Estimated by a model fitted to DFT

At the estimated r2SCAN+rVV10 level, an In (110) [I4/mmm]/Nb2Se3 (10-1) [P2_1/m] junction shows a work of separation of 0.69 J/m².

At the estimated r2SCAN+rVV10 level, a CoAl (110) [Pm-3m]/CrB (010) [Cmcm] junction shows a work of separation of 4.74 J/m².

At the estimated r2SCAN+rVV10 level, P63/mmc Ru(10-10) on Pnma GeSe(100) (remark: this method failed a lab check: work of separation) shows a work of separation of 2.55 J/m².

According to estimated r2SCAN+rVV10, a SrAg5 (10-10) [P6/mmm]/Ga (100) [Cmce] junction has a work of separation of 1.64 J/m².

According to estimated r2SCAN+rVV10, Sb (0001) bonded to FeB-structured HfSi (111) (remark: this method has passed no lab check, and failed one on pairs that react) has a work of separation of 1.08 J/m².

According to estimated r2SCAN+rVV10, a Sr3Ti2O7 (001) [I4/mmm]/PdS2 (001) [Pbca] junction has a work of separation of 0.56 J/m².

At the estimated r2SCAN+rVV10 level, a MgB2 (10-10) [P6/mmm]/TaB (111) [Cmcm] junction shows a work of separation of 4.73 J/m².

At the estimated r2SCAN+rVV10 level, a CdSe (11-20) [P6_3mc]/PbTe (100) [Fm-3m] junction shows a work of separation of 0.29 J/m².

According to estimated r2SCAN+rVV10, a TiTe2 (0001) [P-3m1]/Co (111) [Fm-3m] junction has a work of separation of 1.3 J/m².

At the estimated r2SCAN+rVV10 level, a SiSe2 (110) [Ibam]/Ta3N5 (001) [Cmcm] junction shows a work of separation of 0.4 J/m².

According to estimated r2SCAN+rVV10, P-3m1 PdTe2(0001) on R-3m GaGeTe(0001) (remark: this method failed a lab check: work of separation) has a work of separation of 0.36 J/m².

According to estimated r2SCAN+rVV10, a CoPt (101) [P4/mmm]/WP2 (010) [Cmc2_1] junction has a work of separation of 2.49 J/m².

According to estimated r2SCAN+rVV10, a Sc2C (0001) [P-3m1]/PbSe (100) [Fm-3m] junction (remark: this method failed a lab check: work of separation) has a work of separation of 2.38 J/m².

At the estimated r2SCAN+rVV10 level, P-6m2 WN(0001) on P21/m ZrTe3(001) shows a work of separation of 1.59 J/m².

At the estimated r2SCAN+rVV10 level, a Sb (0001) [R-3m]/Pd4S (100) [P-42_1c] junction shows a work of separation of 1.98 J/m².

According to estimated r2SCAN+rVV10, a CaPtF6 (01-12) [R-3]/HgCdTe2 (100) [P-4m2] [zincblende (110)] junction has a work of separation of 0.38 J/m².